Surrogate-model predictions

According to estimated r2SCAN+rVV10, P63/mmc NiAs(10-10) on I4/m Nb5Te4(110) has a work of separation of 0.89 J/m².